formula; symmetry; theory; R_min at the reflectivity dip [%]
Mg4GeGa; I4cm; ML-r²SCAN; 57
BaCaAu2Ga2; P-3m1; ML-r²SCAN; 49
Ba3 F2 O5 V2; No. 139; ML-r²SCAN; 9
AlInSn5Pt5; Imm2; ML-r²SCAN; 50
Cr1 Cu2 Pt2; No. 139; ML-r²SCAN; 58
Ga1 Mo5; No. 12; ML-r²SCAN; 56
Ir6 Sc5 Si1; No. 71; ML-r²SCAN; 35
Hf2 La1; No. 227; ML-r²SCAN; 57
Ga3Cr3Zn2; Pmmm; ML-r²SCAN; 52
Si9 Sn1 Ti2; No. 123; ML-r²SCAN; 57
S1 Te2 Zr2; No. 12; ML-r²SCAN; 33
Al5 Cu1 Ti2; No. 123; ML-r²SCAN; 45
Sc6TaPt5; Immm; ML-r²SCAN; 30
Pd3Ag2; I4/mmm; ML-r²SCAN; 53
Cu1 Mn1 Sb1 Sn1; No. 59; ML-r²SCAN; 56
Ag2 C5 Fe4 La8; No. 15; ML-r²SCAN; 43
Ni10 Pt3 Sc2 Zn1; No. 6; ML-r²SCAN; 55
Ag2 Al3; No. 139; ML-r²SCAN; 73
Cu1 Ge2 Pd1 Sr1; No. 119; ML-r²SCAN; 34
B2 TbCd; -; ML-r²SCAN; 44
Ca1 Mn3 P1; No. 107; ML-r²SCAN; 41
Al3 Ba2 Ca1 Pd4; No. 115; ML-r²SCAN; 37
Au1 Ba3 Rh1; No. 63; ML-r²SCAN; 40
Co2Al3; Fdd2; ML-r²SCAN; 40